- crystalline ScTaN₂ electrode on a-HfO₂: ML-DFT (r2SCAN) (remark: a learned potential made the glass; this method failed a lab check) effective work function 3.55 eV
- monoclinic PtZrO₃ in P2₁/m: ML-r2SCAN+rVV10 mean electron effective mass 0.95 m_e
- amorphous Hf81Ta19 oxide: ML-r2SCAN with HSE06's shift (remark: a learned potential made the glass; this method failed a lab check) estimated Tauc gap 5.01 eV
- amorphous SiO2/HfO2 with an oxide layer of 75% Mg and 25% Pb: ML-DFT (r2SCAN) (remark: a learned potential made the glass; this method failed a lab check; the HfO2 is largely crystalline) threshold shift -0.549 V